None of the values below was calculated or measured; each is a machine-learned estimate of what the named method would yield. Some random noise has been added.

Q: What is the surrogate DFT-HSE06 binding energy (positive if they attract) (between neutral defects) for the vacancy-Au pair (V_In–Au_In) in InP (indium phosphide)? A: 0.1 eV.
The surrogate DFT-HSE06 complex binding energy for neutral defects (> 0 is attractive) for a pair made of a substitutional Cr impurity at the Ga site and a substitutional Ge impurity at the Ga site in monoclinic Ga2O3 is about -0.15 eV.
We consider a pair made of a vacant hafnium site and silver substituting for hafnium in hafnon (hafnium silicate), for which the surrogate DFT-HSE06 binding energy (positive if they attract) (between neutral defects) is 1.12 eV.
Applied to the Cu_i–Br_Se pair in zinc-blende ZnSe (F-43m, No. 216), surrogate DFT-HSE06 gives the E_bind for neutral defects (> 0 is attractive) as 0.6 eV.
The surrogate DFT-HSE06 functional places the binding energy Eb for neutral defects (positive = bound) for B on La's site next to Y on La's site in hexagonal La2O3 (P-3m1) at 0.7 eV.
The surrogate DFT-HSE06 value of the E<sub>b</sub> (neutral pair from neutral constituents, > 0 is attractive) for the strontium-iron pair (Sr<sub>Si</sub>–Fe<sub>i</sub>) in beta-trisilicon tetranitride is 6.9 eV.
The complex binding energy (neutral pair from neutral constituents, > 0 is attractive) for the Ta_i–Cl_P center in InP, according to surrogate DFT-HSE06, is 0.92 eV.
Question: For a complex of Au at an interstitial site and Se substituting for O in rutile tin(IV) oxide, what is the association energy (neutral defects, > 0 is attractive) in surrogate DFT-HSE06? Answer: 0.7 eV.
For a tantalum interstitial defect next to substitutional sodium on the molybdenum site (Taᵢ–Na(Mo)) in molybdenite (molybdenum disulphide) (P6₃/mmc), the surrogate DFT-HSE06 binding energy of the complex (neutral defects, positive if bound) is about 2.8 eV.
Surrogate DFT-HSE06 puts the complex binding energy for neutral defects (> 0 is attractive) for an Ag interstitial next to a Ni interstitial in tetragonal strontium titanium trioxide at 0.2 eV.
The surrogate DFT-HSE06 result for the binding energy (positive if they attract) (between neutral defects) of substitutional Se on the Te site paired with substitutional P on the Cd site in cubic CdTe is 0.3 eV.
This section concerns a defect pair of arsenic-site silicon and tantalum at an interstitial site (Si$_{As}$–Ta$_{i}$) in aluminum arsenide (AlAs), whose pairing energy (neutral pair from neutral constituents, positive = bound) in surrogate DFT-HSE06 is 2.82 eV.
Modelling nitrogen replacing oxygen complexed with interstitial titanium (N_O–Ti_i) in hafnon (hafnium(IV) silicate) with surrogate DFT-HSE06, one finds that the binding energy E_b (positive = bound) for neutral pair from neutral constituents is 5.7 eV.
For the binding energy of the complex (neutral defects, > 0 is attractive) of a defect pair of a H interstitial defect and an Au substitutional on B in zincblende boron nitride, surrogate DFT-HSE06 yields about 3.8 eV.
